Surrogate-model predictions

According to ML-HSE06, a vanadium interstitial adjacent to an oxygen interstitial in monoclinic HfO2 (space group P21/c) has an E_bind for n-type limit, EF = Ec (energy cost of separating the pair) of -0.18 eV.
At the estimated r2SCAN level, zirconium-vacancy-assisted migration of zirconium-site magnesium in tetragonal ZrO2 (q=-6) shows a migration barrier of 2.68 eV.